# Approximate values from a learned model for known or invented materials (not first-principles results)

[ML-r2SCAN] HfSi2 on GaN(10-10): interface energy = 0.62 J m-2
[ML-r²SCAN+U and HSE06] Ac2Be2O5 (C2/c): high-frequency dielectric constant = 3.90
[ML-r2SCAN] RuV6W(010) surface (Amm2): surface energy γ = 2.90 J m-2
[an ML model of the bands' velocities (r²SCAN, with PBEsol's spin-orbit correction)] AuP8Pd3 (R-3): r2SCAN plasma frequency = 2.87 eV